| crystal | space group | system | functional | remark | result |
|---|---|---|---|---|---|
| Al | - | dilute P dopant | ML-DFT-r2SCAN | - | heat of solution from its element 0.69 eV |
| CuTc2O8 (011) surface | P-1 | from the bulk band edges | ML-DFT-HSE06 | - | ionization potential 9.58 eV |
| Rh(111)/WS2 monolayer junction | - | - | ML-r²SCAN+rVV10 with HSE06 band edges | this method failed a lab check | electron barrier 0.94 eV |
| TiMn2Al5 | I4/mmm | - | ML-DFT-r2SCAN | - | predicted band gap 0.00 eV |
| K2MnS2 | Ibam | neutral point defect V(Mn), Mn-rich | ML-r²SCAN+rVV10 | - | formation energy 3.24 eV |
| ordered K0.5Na0.5AsS2 | P-1 | - | ML-DFT-HSE06 | - | predicted band gap 2.51 eV |
| Sr16Sn7TeO32 | P2/m | Te diffusing interstitially, ion charge: 1, path: the easiest | ML-HSE06 on a learned potential's paths | - | migration barrier 0.89 eV |
| CuGaS2 | P2_1 | - | ML-DFT-HSE06 | - | electronic permittivity 6.61 |
| Rh(111) on Ti-ended CaTiO3(010) (orthorhombic perovskite structure) | - | - | ML-r²SCAN+rVV10 with HSE06 band edges | - | electron barrier 0.82 eV |
| KLi4VO5 | P-1 | Ba on K's site | ML-r²SCAN with HSE06 band edges | further charges may be stable | transition level above valence band (+1/0) 3.86 eV |
| Mg4Fe3Sn3Ru3O22 | I-43m | - | ML-DFT-HSE06 | - | static dielectric constant 25.0 |
| K2Li2PtO4 | C2/m | - | ML-DFT-r2SCAN | - | formation energy -1.49 eV/atom |
| amorphous Se92La8 oxide | - | - | ML-DFT-r2SCAN | a learned potential made the glass | predicted gap with tail states 3.05 eV |
| LuAsP4 | P2_1/m | point defect P(i) | ML-DFT-HSE06 | further charges may be stable | transition level above valence band (+1/0) 0.71 eV |
| amorphous Hf66Ge29Si5 oxynitride with 50% N | - | - | ML-DFT-r2SCAN | a learned potential made the glass | static dielectric constant 19.4 |
| interface between Os(0001) and bixbyite-type Y2O3(110) | - | - | ML-r²SCAN+rVV10 with HSE06 band edges | - | electron barrier 2.54 eV |